Estimated by a model fitted to DFT

crystal, functional, remark, work of separation [J/m²]
Pnma YCuS2(100) on I4/mmm BaO2(110), surrogate r2SCAN+rVV10, -, 0.65
Y(0001) on CaTiO3(001) (orthorhombic perovskite structure), surrogate r2SCAN+rVV10, this method failed a lab check: a work of adhesion's change between two substrates, 2.24
I4/mcm Ta2B(001) on P4/nmm ThOSe(001), surrogate r2SCAN+rVV10, this method failed a lab check: work of separation, 2.34
cubic ZnSe2(110) with a cubic ScNiBi(110) overlayer, surrogate r2SCAN+rVV10, -, 2.19
TiAl(101) on Ga2O3(010) (β-gallia structure), surrogate r2SCAN+rVV10, this method failed a lab check: a work of adhesion's change between two substrates, 3.07
cubic BeS(110) with a rhombohedral TeO3(01-12) overlayer, surrogate r2SCAN+rVV10, -, 1.58
cubic GaAs(110) with a tetragonal LaCuOSe(100) overlayer, surrogate r2SCAN+rVV10, -, 0.56
tetragonal Mg2NF(001) with a hexagonal BeO(10-10) overlayer, surrogate r2SCAN+rVV10, -, 1.25
cubic TiIr3(100) with a tetragonal Ir3Si(001) overlayer, surrogate r2SCAN+rVV10, -, 7.18
P6/mmm NbB2(0001) on P63/mmc Zr(0001), surrogate r2SCAN+rVV10, -, 7.52
rhombohedral Sb2TeSe2(0001) with a cubic Al(111) overlayer, surrogate r2SCAN+rVV10, this method failed a lab check: work of separation, 0.45
Fm-3m InTe(111) on I4/m Hf5Te4(110), surrogate r2SCAN+rVV10, -, 0.75
orthorhombic KAs(001) with a tetragonal V3S(110) overlayer, surrogate r2SCAN+rVV10, this method failed a lab check: work of separation, 0.65
monoclinic Cu2GeS3(010) with a cubic MgSe2(110) overlayer, surrogate r2SCAN+rVV10, -, 0.62
cubic GaSb(100) with a tetragonal ThCl4(001) overlayer, surrogate r2SCAN+rVV10, -, 0.32
I4/mmm In(101) on Fm-3m Rb2Se(111), surrogate r2SCAN+rVV10, this method failed a lab check: work of separation, 0.36
cubic Xe(111) with an orthorhombic AgCuS(001) overlayer, surrogate r2SCAN+rVV10, -, 0.18
orthorhombic CuSbS2(001) with a monoclinic ZrO2(110) overlayer, surrogate r2SCAN+rVV10, -, 0.58
tetragonal TaRu(101) with a tetragonal TaNi2(110) overlayer, surrogate r2SCAN+rVV10, -, 4.84
Fm-3m Au(111) on P-6m2 MoP(0001), surrogate r2SCAN+rVV10, -, 3.39
orthorhombic CaZrO3(010) with an orthorhombic GeF2(011) overlayer, surrogate r2SCAN+rVV10, -, 1.37
R-3m PtTe(0001) on P212121 GeF2(101), surrogate r2SCAN+rVV10, this method failed a lab check: work of separation, 0.21
Ir(111)/N-terminated ε-TaN-type TaN(11−21) interface, surrogate r2SCAN+rVV10, "this method has passed no lab check, and failed one on pairs that react", 3.25
cubic YZn(111) with a cubic Pt(111) overlayer, surrogate r2SCAN+rVV10, -, 4.33